Estimates from a network trained on simulations for real and hypothetical materials.

YGa/BAs(001) Schottky junction by ML-r²SCAN → interface energy -0.33 J/m²
CuMg2(AsO4)2 [P-1], (001) surface by ML-RPBE → adsorption energy of CH3 by RPBE 1.13 eV